{"formula": "non-crystalline gallium magnesium scandium oxide (Mg/(Ga+Mg+Sc) = 0.35, Sc/(Ga+Mg+Sc) = 0.23)", "xc": "an ML model of a learned potential", "density [g/cm³]": 3.8}
{"formula": "amorphous Ge23Si19Se58", "xc": "an ML model of a learned potential", "density [g/cm³]": 3.8}
{"formula": "non-crystalline S-As-Sb (16 at.% As and 3 at.% Sb, balance S)", "xc": "an ML model of a learned potential", "density [g/cm³]": 2.5}
{"formula": "amorphous As59Ta41 oxynitride with 34% N", "xc": "an ML model of a learned potential", "density [g/cm³]": 5.6}
{"formula": "amorphous Ge17Sb23Te46Se14", "xc": "an ML model of a learned potential", "density [g/cm³]": 5.5}
{"formula": "amorphous La72Si28 oxide", "xc": "an ML model of a learned potential", "density [g/cm³]": 5.4}
{"formula": "amorphous Si62La20Al18 oxynitride with 22% N", "xc": "an ML model of a learned potential", "density [g/cm³]": 3.5}
{"formula": "amorphous Sb91Mg9 oxynitride with 40% N", "xc": "an ML model of a learned potential", "density [g/cm³]": 5.0}
{"formula": "amorphous Ge43Si7Sb10S40", "xc": "an ML model of a learned potential", "density [g/cm³]": 3.7}
{"formula": "non-crystalline aluminum germanium oxide (Al0.79Ge0.21O1.605)", "xc": "an ML model of a learned potential", "density [g/cm³]": 3.2}
{"formula": "non-crystalline Se-As-S-Si (30 at.% As, 28 at.% S and 7 at.% Si, balance Se)", "xc": "an ML model of a learned potential", "density [g/cm³]": 3.4}
{"formula": "non-crystalline S-Si-Te-Sb (13 at.% Si, 11 at.% Te and 5 at.% Sb, balance S)", "xc": "an ML model of a learned potential", "density [g/cm³]": 2.6}